{"formula": "C₁₂H₈Sn₂Zr₂", "sg": "Cc", "xc": "ML-r2SCAN + spin-orbit coupling", "valence spin splitting coefficient α [eV Å]": 0.1107}
{"formula": "LiAl(IO₃)₄", "sg": "P1̄", "xc": "ML-r2SCAN + spin-orbit coupling", "valence spin splitting coefficient α [eV Å]": 0.0000}